- Si(001) covered by Nb3Os, with Ag segregated at the interface: ML-r²SCAN with HSE06 band edges (remark: this method failed a lab check) n-SBH 0.39 eV
- GaN(10-10) covered by Ni2Si: ML-r²SCAN with HSE06 band edges (remark: this method failed a lab check) n-SBH 0.95 eV
- ZnTe(110) covered by Hf4CuSi4: ML-r²SCAN with HSE06 band edges (remark: this method failed a lab check) n-SBH 1.01 eV
- Nb3Pt on InP(001): ML-r²SCAN with HSE06 band edges (remark: this method failed a lab check) n-SBH 0.37 eV
- Mo3Ge on O-terminated diamond(001): ML-r²SCAN with HSE06 band edges (remark: this method failed a lab check) n-SBH 3.19 eV
- PdSb on Si(001), with segregated Au: ML-r²SCAN with HSE06 band edges (remark: this method failed a lab check) n-SBH 0.65 eV
- 4H-SiC(0001) covered by VNi2Ga: ML-r²SCAN with HSE06 band edges (remark: this method failed a lab check) n-SBH 1.01 eV
- Si(001) covered by Fe2B, with Ge segregated at the interface: ML-r²SCAN with HSE06 band edges (remark: this method failed a lab check) n-SBH 0.50 eV
- ZnS(001) covered by TiSb2: ML-r²SCAN with HSE06 band edges (remark: this method failed a lab check) n-SBH 1.23 eV
- InGaAs2(001) covered by TiNi3: ML-r²SCAN with HSE06 band edges (remark: this method failed a lab check) n-SBH -0.04 eV
- Y5Si3 on CdZnTe2(110): ML-r²SCAN with HSE06 band edges (remark: this method failed a lab check) n-SBH 0.21 eV
- MgAg on Si(001), with segregated Li: ML-r²SCAN with HSE06 band edges (remark: this method failed a lab check) n-SBH 0.38 eV
- c-BN(001) covered by LaC2: ML-r²SCAN with HSE06 band edges (remark: this method failed a lab check) n-SBH 3.29 eV
- Si(111) covered by TiB2, with Al segregated at the interface: ML-r²SCAN with HSE06 band edges (remark: this method failed a lab check) n-SBH 0.53 eV
- SiGe(110) covered by Mo5Si3: ML-r²SCAN with HSE06 band edges (remark: this method failed a lab check) n-SBH 0.67 eV
- AlGaN2(0001) covered by NbSi2: ML-r²SCAN with HSE06 band edges (remark: this method failed a lab check) n-SBH 1.65 eV
- β-Ga2O3(010) covered by ZrGe2: ML-r²SCAN with HSE06 band edges (remark: this method failed a lab check) n-SBH 0.15 eV
- AlN(0001) covered by Hf2Cu: ML-r²SCAN with HSE06 band edges (remark: this method failed a lab check) n-SBH 2.92 eV
- MoPt2Si3 on c-BN(110): ML-r²SCAN with HSE06 band edges (remark: this method failed a lab check) n-SBH 2.81 eV
- GaN(0001) covered by YPd3: ML-r²SCAN with HSE06 band edges (remark: this method failed a lab check) n-SBH 1.30 eV
- AlGaSb2(001) covered by Mo3Ga: ML-r²SCAN with HSE06 band edges (remark: this method failed a lab check) n-SBH 0.54 eV
- 4H-SiC(000-1) covered by Ti: ML-r²SCAN with HSE06 band edges (remark: this method failed a lab check) n-SBH 0.65 eV
- O-terminated diamond(001) covered by Zr5Si3: ML-r²SCAN with HSE06 band edges (remark: this method failed a lab check) n-SBH 3.17 eV
- AlN(0001) covered by Ta5Si3: ML-r²SCAN with HSE06 band edges (remark: this method failed a lab check) n-SBH 2.52 eV
- Si(111) covered by VNi2Ga: ML-r²SCAN with HSE06 band edges (remark: this method failed a lab check) n-SBH 0.44 eV
- Ga2AsP(001) covered by NbIr: ML-r²SCAN with HSE06 band edges (remark: this method failed a lab check) n-SBH 0.92 eV
- AlN(10-10) covered by PdSn: ML-r²SCAN with HSE06 band edges (remark: this method failed a lab check) n-SBH 3.02 eV
- AlN(10-10) covered by ErPt3: ML-r²SCAN with HSE06 band edges (remark: this method failed a lab check; 4f levels left out) n-SBH 3.00 eV
- ZrGa2 on β-Ga2O3(001): ML-r²SCAN with HSE06 band edges (remark: this method failed a lab check) n-SBH 0.01 eV
- AlGaSb2(001) covered by YNi: ML-r²SCAN with HSE06 band edges (remark: this method failed a lab check) n-SBH 0.20 eV
- Ge(110) covered by Re2P: ML-r²SCAN with HSE06 band edges (remark: this method failed a lab check) n-SBH 0.52 eV
- InGaP2(001) covered by BePd: ML-r²SCAN with HSE06 band edges (remark: this method failed a lab check) n-SBH 0.88 eV